Neural-network predictions for materials that may not exist (not simulated directly).

compound, space group, case, theory, formation energy [eV]
Y-Au-Ga compound Y2Au12Ga7, "P-3, #147", "neutral vacancy on the gallium sublattice, Ga-rich", ML-r2SCAN meta-GGA, 0.58
Ti2CN, "Cmcm, #63", "neutral vacancy on the nitrogen sublattice, N-rich", ML-r2SCAN meta-GGA, 2.97
silver tin phosphide (Ag3SnP7), "P21/m, #11", "neutral vacancy on the phosphorus sublattice, P-rich", ML-r2SCAN meta-GGA, 1.82
La2Al3Th2Si3O5, "R-3m, #166", "neutral vacancy on the oxygen sublattice, O-rich", ML-r2SCAN meta-GGA, 6.28
VS3, P21/m, "neutral S vacancy, S-rich", ML-r2SCAN+rVV10, 0.56
Na4Y3MnS8, R-3m, "neutral S vacancy, S-rich", ML-r2SCAN meta-GGA, 1.66
Cs3K2RbMo3S12, "P21/m, #11", "neutral vacancy on the molybdenum sublattice, Mo-rich", ML-r2SCAN+rVV10, 4.37
titanium vanadium silver carbide (Ti2V4AgC3), "Pmmm, #47", "neutral vacancy on the carbon sublattice, C-rich", ML-r2SCAN meta-GGA, 2.64
Tm3Th2ZrCr8N6, Cm, "neutral N vacancy, N-rich", ML-r2SCAN meta-GGA, 3.59
Ga15Sn8TaO32, P1, "neutral Ta vacancy, Ta-rich", ML-r2SCAN meta-GGA, 6.31
ordered Hf0.5Ti0.5Al, "I4/mmm, #139", "neutral vacancy on the aluminum sublattice, Al-rich", ML-r2SCAN meta-GGA, 2.66
tungsten cobalt phosphide (W2Co3P), "P63/mmc, #194", "neutral vacancy on the tungsten sublattice, W-rich", ML-r2SCAN meta-GGA, 1.96
SnCoCu2, R3c, "neutral Sn vacancy, Sn-rich", ML-r2SCAN meta-GGA, 0.99
Sc-Mn-Pb-Hf compound Sc3MnPb3Hf2, "P-62m, #189", "neutral vacancy on the manganese sublattice, Mn-rich", ML-r2SCAN meta-GGA, 0.51
Ca3B6P5Pd7Rh18, Cmmm, "neutral Ca vacancy, Ca-rich", ML-r2SCAN meta-GGA, 3.98
LaMn2AsN, "Cmcm, #63", "neutral vacancy on the nitrogen sublattice, N-rich", ML-r2SCAN meta-GGA, 2.97
AgCuSb2Se4, "C2, #5", "neutral vacancy on the copper sublattice, Cu-rich", ML-r2SCAN meta-GGA, 0.26
niobium gallium carbide (Nb10Ga6C), "Fmmm, #69", "neutral vacancy on the gallium sublattice, Ga-rich", ML-r2SCAN meta-GGA, 2.89
BaZnPF, "P4/nmm, #129", "neutral vacancy on the zinc sublattice, Zn-rich", ML-r2SCAN meta-GGA, 2.02
Al2(TeO3)3, P63/m, "neutral Te vacancy, Te-rich", ML-r2SCAN meta-GGA, 6.16
AuYBi2, P4/nmm, "neutral Y vacancy, Y-rich", ML-r2SCAN+rVV10, 3.21
YSiBiO5, "I4/m, #87", "neutral vacancy on the silicon sublattice, Si-rich", ML-r2SCAN meta-GGA, 12.50
Y-Au-Al compound Y2AuAl, "Fm-3m, #225", "neutral vacancy on the yttrium sublattice, Y-rich", ML-r2SCAN meta-GGA, 1.58
Mn4AlP3As8, P1, "neutral As vacancy, As-rich", ML-r2SCAN meta-GGA, 1.23